Approximate values from a learned model (not first-principles results).

Within ML-r2SCAN meta-GGA, Ca6Mg13Pd2Pt3Rh6 (Cm) is found to have a transverse sound speed of 2.25 km/s. Within ML-r2SCAN meta-GGA, In2Pd7Sr3 (R-3m) is found to have a transverse sound speed of 2.03 km/s. Within ML-r2SCAN meta-GGA, AgAl3Fe3Mn3Rh2 (P6/mmm) is found to have a transverse sound speed of 2.80 km/s. Within ML-r2SCAN meta-GGA, FeHo3Si3 (Cmcm) is found to have a transverse sound speed of 2.97 km/s. Ba6Ca2TbCr2Si18 (Cmcm) was studied in ML-r2SCAN meta-GGA, where its transverse sound speed equals 3.15 km/s. Within ML-r²SCAN+U, MgPt3O6 (Cmmm) is found to have a transverse sound speed of 2.72 km/s. ZnC (P63/mmc) was studied in ML-r²SCAN+rVV10, where its transverse sound speed equals 3.40 km/s. Within ML-r2SCAN meta-GGA, Cs2O2Zn (P21/c) is found to have a transverse sound speed of 1.35 km/s. Co2MnN3 (P2221) was studied in ML-r2SCAN meta-GGA, where its transverse sound speed equals 3.13 km/s. BiCs3Se3 (P213) was studied in ML-r²SCAN+rVV10, where its transverse sound speed equals 1.109 km/s. C7H6O4S (P21/c) was studied in ML-r²SCAN+rVV10, where its transverse sound speed equals 1.90 km/s. Within ML-r2SCAN meta-GGA, Sr2Ca4Mg2RhW (P4/mmm) is found to have a transverse sound speed of 2.16 km/s.